GaAlTeSe2 (Cmc21)
functional: ML-HSE06+D3
predicted band gap: 2.13 eV

Cs4TlBr6 (R-3c)
functional: ML-HSE06
predicted band gap: 0.42 eV